Fd-3m LuRh2(100) on F-43m CuBr(110) by ML-r2SCAN+rVV10 with HSE06 band edges (remark: this method failed a lab check) -> ΦBn 1.0 eV
R32 Ni3Se2(10-11) on Pnma La2TiO5(001) by ML-r2SCAN+rVV10 with HSE06 band edges (remark: this method failed a lab check) -> ΦBn 2.3 eV
cubic YB₆ (111) on top of trigonal Ge₂Sb₂Te₅ (0001) by ML-r2SCAN+rVV10 with HSE06 band edges (remark: this method failed a lab check) -> ΦBn -0.1 eV
I4/mmm WSi2(001) on R-3 Te4O9(0001) by ML-r2SCAN+rVV10 with HSE06 band edges (remark: this method failed a lab check) -> ΦBn 0.6 eV
cubic Al (110) on top of orthorhombic BaZnOS (010) by ML-r2SCAN+rVV10 with HSE06 band edges (remark: this method failed a lab check) -> ΦBn 0.5 eV
tetragonal ZrH₂ (101) on top of orthorhombic YAlO₃ (001) by ML-r2SCAN+rVV10 with HSE06 band edges (remark: this method failed a lab check) -> ΦBn 2.9 eV
monoclinic Ta₆S (101̄) on top of tetragonal SrMoO₄ (001) by ML-r2SCAN+rVV10 with HSE06 band edges (remark: this method failed a lab check) -> ΦBn 0.6 eV
cubic ScB₁₂ (100) on top of cubic RuS₂ (100) by ML-r2SCAN+rVV10 with HSE06 band edges (remark: this method failed a lab check) -> ΦBn 0.2 eV
trigonal Ti₂O (011̄1) on top of cubic CdF₂ (110) by ML-r2SCAN+rVV10 with HSE06 band edges (remark: this method failed a lab check) -> ΦBn 0.0 eV
cubic HoHg (110) on top of MgS (110) [F4̄3m] by ML-r2SCAN+rVV10 with HSE06 band edges (remark: this method failed a lab check; 4f levels left out) -> ΦBn 1.0 eV
Fm-3m CoSi2(110) on Pmc21 InGaN2(100) [wurtzite (11-20)] by ML-r2SCAN+rVV10 with HSE06 band edges (remark: this method failed a lab check) -> ΦBn -0.1 eV
cubic Al (100) on top of SrAl₂Te₄ (100) [P4/nbm] by ML-r2SCAN+rVV10 with HSE06 band edges (remark: this method failed a lab check) -> ΦBn 0.3 eV